Estimates for ideal, clean interfaces

- Pm-3m ScPd3 (111)/P6_3/mmc GaSe (0001): surrogate r2SCAN+rVV10 (remark: this method failed a lab check: work of separation) W_sep 0.95 J m-2